compound & space group & method & result \\
\hline
LuMnO$_{3}$ & P6$_{3}$cm & ML-r2SCAN+U & hole effective mass m$_{h}$* 7 m_e \\
La2SSeF2 & P63/m & ML-r2SCAN meta-GGA & hole effective mass m$_{h}$* 1.5 m_e \\
Na2Mg15ZnSiTe16S3 & P-1 & ML-r2SCAN+rVV10 & hole effective mass m$_{h}$* 1.4 m_e \\
Cs$_{2}$K$_{2}$NbTl$_{3}$At$_{5}$Cl$_{6}$ & P$\bar{1}$ & ML-r2SCAN+rVV10 & hole effective mass m$_{h}$* 6 m_e \\
Ge$_{2}$SiO$_{6}$ & C2/m & ML-r2SCAN meta-GGA & hole effective mass m$_{h}$* 2.6 m_e \\
Ce(GaH$_{4}$)$_{4}$ & P$\bar{4}$3m & ML-r2SCAN+rVV10 & hole effective mass m$_{h}$* 1.8 m_e \\
Tl$_{4}$GaSbF$_{10}$ & C2/m & ML-r2SCAN+rVV10 & hole effective mass m$_{h}$* 3.1 m_e \\
ZnSiF$_{6}$ & R$\bar{3}$ & ML-r2SCAN meta-GGA & hole effective mass m$_{h}$* 5 m_e \\
CsBaSb & Pnma & ML-r2SCAN+rVV10 & hole effective mass m$_{h}$* 1.4 m_e \\
Mn$_{12}$H$_{12}$BrCl$_{2}$O$_{9}$ & Aea2 & ML-r2SCAN+rVV10 & hole effective mass m$_{h}$* 13 m_e \\
CsNpBr6 & R-3m & ML-r2SCAN+rVV10 & hole effective mass m$_{h}$* 4 m_e \\
Mg$_{2}$NbVO$_{6}$ & P2$_{1}$/c & ML-r2SCAN+U & hole effective mass m$_{h}$* 9 m_e \\
CaMg$_{3}$SnN$_{4}$ & Cm & ML-r2SCAN meta-GGA & hole effective mass m$_{h}$* 1.8 m_e \\
Au$_{2}$SiO$_{3}$ & P2$_{1}$2$_{1}$2$_{1}$ & ML-r2SCAN, averaged at 300 K, over all directions & average hole effective mass 1.3 m_e \\
Cs$_{3}$RbBr$_{4}$ & Cc & ML-r2SCAN+rVV10 & hole effective mass m$_{h}$* 6 m_e \\
TlGeBrF$_{2}$ & P2$_{1}$/m & ML-r2SCAN+rVV10 & hole effective mass m$_{h}$* 1.0 m_e \\
KAlP$_{4}$O$_{12}$ & C2/m & ML-r2SCAN meta-GGA & hole effective mass m$_{h}$* 7 m_e \\
Li$_{2}$PtP$_{4}$O$_{12}$ & P$\bar{1}$ & ML-r2SCAN meta-GGA & hole effective mass m$_{h}$* 8 m_e \\
Pr6UO12 & R-3 & ML-r2SCAN meta-GGA & hole effective mass m$_{h}$* 5 m_e \\
C2H10Br2N4OTe2 & P2/c & ML-r2SCAN+rVV10 & hole effective mass m$_{h}$* 1.6 m_e \\
TlAuS & Cmcm & ML-r2SCAN meta-GGA & hole effective mass m$_{h}$* 0.4 m_e \\
Sc$_{2}$PaBiMoAs$_{3}$O$_{14}$ & F222 & ML-r2SCAN meta-GGA & hole effective mass m$_{h}$* 9 m_e \\
NaAlGeO4 & P21 & ML-r2SCAN meta-GGA & hole effective mass m$_{h}$* 6 m_e \\
GeO$_{2}$N & P2/m & ML-r2SCAN+rVV10 & hole effective mass m$_{h}$* 3 m_e \\
BaTa$_{2}$H$_{6}$N$_{2}$O$_{6}$ & P4$_{2}$ & ML-r2SCAN+U & hole effective mass m$_{h}$* 4 m_e \\
Ba$_{2}$AlO$_{3}$Br & P4/nmm & ML-r2SCAN meta-GGA & hole effective mass m$_{h}$* 1.5 m_e \\
FrMgBr$_{3}$ & Cmcm & ML-r2SCAN+rVV10 & hole effective mass m$_{h}$* 2.1 m_e \\
Cr3SnW2F18 & R3 & ML-r2SCAN+U & hole effective mass m$_{h}$* 19 m_e \\
CeTe$_{2}$I$_{2}$ & P$\bar{1}$ & ML-r2SCAN+rVV10 & hole effective mass m$_{h}$* 5 m_e \\
CsTaSI$_{4}$ & C2 & ML-r2SCAN+rVV10 & hole effective mass m$_{h}$* 1.4 m_e \\
BaBiAlTe$_{4}$ & P4/nbm & ML-r2SCAN+rVV10 & hole effective mass m$_{h}$* 0.7 m_e \\
CaTi$_{2}$O$_{4}$ & P2$_{1}$/c & ML-r2SCAN+U & hole effective mass m$_{h}$* 8 m_e \\